Estimated by a model fitted to DFT

With estimated HSE06, we obtain for a pair made of Si on the C site and a C vacancy (Si_C–V_C) in 4H-SiC in P63mc, no. 186 a binding energy (positive if they attract) (Si_C(0) + v_C(-2) → Si_C–v_C(-2)) of 1.37 eV.

With ML-HSE06, we obtain for a pair made of a substitutional F atom and the Ni interstitial (F_Si–Ni_i) in diamond cubic Si in Fd-3m, no. 227 (remark: shallow levels aren't counted) a transition level above valence band (0/-1) of 0.81 eV.

With ML-predicted HSE06, we obtain for a pair made of substitutional Ca on the Si site and substitutional F on the O site (Ca_Si–F_O) in α-quartz SiO2 (remark: shallow levels aren't counted) a transition level above valence band (+2/+1) of 0.45 eV.

Calculations on diffusion of the Mo_C-V_C complex in C in Fd-3m, no. 227 (diamond-cubic, 1+ charge state) with ML-r²SCAN yield a migration barrier of 8.53 eV.